CaHf2O6 [Pmn21], (210) surface, from the bulk band edges | ML-r2SCAN+U | IP: 6.32 eV
Cs2TlScF6 [Fm-3m], (331) surface, from the bulk band edges | ML-hybrid DFT (HSE06) | IP: 6.79 eV